1. AlxGa1−xP (x = 0.3125)/AlP1−xSbx (x = 0.0625) grown on AlAs(001): ML-HSE06 with spin–orbit coupling (remark: this method failed a lab check) Ev(first layer) - Ev(second layer) 0.2 eV
2. a-LuHfOx (Lu:Hf = 76:24): ML-r2SCAN with HSE06's shift (remark: a learned potential made the glass; this method failed a lab check) predicted Tauc-plot optical bandgap 5.3 eV
3. InO3Sb [P41], (110) slab: ML-r2SCAN ionization potential (IP) 5.9 eV
4. KInI2F2 [P4/mmm]: ML-r2SCAN mh 1.1 m_0
5. ScMgNiPd [F-43m]: ML-r2SCAN ρ(300 K) 9 μΩ·cm
6. Ti15Fe6NO41 [P1]: ML-r2SCAN formation energy -2.7 eV/atom
7. BaCo2LaO6 [P4/mmm]: ML-PBEsol ρ(300 K) 37 μΩ·cm
8. Mn2Si5Ta4 [Ibam]: ML-r2SCAN modulus of rigidity 122 GPa
9. AlLi3O8V2 [P1]: ML-r2SCAN modulus of rigidity 35 GPa
10. CuH20N6Na2O22P6Ti2 [P-1]: ML-r2SCAN+rVV10 formation energy -1.5 eV/atom
11. Bi2NbSi [P4/nmm]: ML-r2SCAN+rVV10 formation energy -0.1 eV/atom
12. amorphous Si79Y16Al5 oxynitride with 25% N: ML-r2SCAN (remark: a learned potential made the glass) static dielectric constant ε0 7.4
13. Bi6CeGe2K3S16 [C2/m]: ML-r2SCAN and r2SCAN+rVV10 ε∞ 6.4
14. Al2BiLaO6 [Imm2]: ML-r2SCAN electron effective mass 0.5 m_0
15. Fm-3m TaN(100) on I4/mmm Sr4As2O(001): ML-r2SCAN+rVV10 with HSE06 band edges (remark: this method failed a lab check) electron barrier height 0.2 eV
16. TiPt8/ZnSe(001): ML-r2SCAN interface energy per unit area 0.9 J/m²